Estimates for ideal, clean interfaces

crystal & theory & remark & work of separation [J/m²] \\
\hline
P4/mbm Mo3B2(110) on Pm-3m Ni3Si(110) & ML-r2SCAN+rVV10 & - & 5.5 \\
K (110) bonded to polar orthorhombic hafnia-structured ZrO$_2$ (110) & ML-r2SCAN+rVV10 & this method failed a lab check: a work of adhesion's change between two substrates & 0.6 \\